A fitted model's guesses for known or invented materials (not first-principles results)

We ran ML-DFT-r2SCAN on a dilute Ru solute in Sn (I41/amd) and found that its dissolution energy from the elemental solute is 0.96 eV.

When rhombohedral Mg4SrO5 (R-3m) is calculated with ML-DFT-r2SCAN, the E_form is -2.82 eV atom⁻¹.

When orthorhombic InHgYS4 (Imma) is calculated with ML-optB86b-vdW, the E_form is -1.04 eV atom⁻¹.

When TbPr4Co12Si4B8 (Amm2) is calculated with ML-DFT-r2SCAN (remark: 4f levels left out), the estimated band gap is 0.00 eV.